Machine-learning estimates, not calculations

Compound; Functional; Remark; Result
cubic V3Sb(111) grown on tetragonal NbP(101); surrogate r2SCAN+rVV10; -; work of interfacial separation 4.1 J/m2
SrO-terminated SrTiO3(001)/Ir(001) interface; surrogate r2SCAN+rVV10; this method failed a lab check: a work of adhesion's change between two substrates; work of separation (WoS) 1.2 J/m2
fcc Pt(110) grown on TiSi2(010) (Cmcm); surrogate r2SCAN+rVV10; -; work of interfacial separation 4.8 J/m2
hexagonal Pd2Si(0001) grown on orthorhombic Ca3AsN(110); surrogate r2SCAN+rVV10; this method failed a lab check: work of separation; work of interfacial separation 1.5 J/m2